Estimates, from a fitted model

compound | ML-estimated band gap [eV]
K2Na3Nd2Sc9Se19 | 1.6
Ba0.33Sr1.67ZnWO6 | 3.6
Ca2FeS6Ta | 1.0
Ge0.06C2.94N4 | 4.1
Bi2Se2S | 0.40
NiO0.9956N0.0044 | 3.8
Bi0.87Na0.13FeO3 | 2.1
PbNiC4N2.8O1.2 | 3.1